ML-r²SCAN gives Ga4RhSc (space group Pm-3) a cohesion energy of 4.10 eV per atom.